ML estimates (not first-principles results)

ML-r²SCAN and r²SCAN+rVV10 gives W2TeS3 (space group P3m1) a static dielectric constant of 12.3. ML-r²SCAN and HSE06 predicts that ordered Si0.5Ge2.5Bi2O9 (space group C2/c, No. 15) has a static dielectric constant of 16.1.